Calculated results with some random noise added

* wurtzite GaN in P63mc, B_Ga-Sc_Ga complex: approximate HSE06 binding energy for all-neutral constituents 0.16 eV